Estimated by a model fitted to DFT

## CuAu(101)–B-terminated W₂B(001) (CuAl2 type) interface
estimated r2SCAN+rVV10 results
remark: this method has passed no lab check, and failed one on pairs that react
work of separation: 3.07 J/m²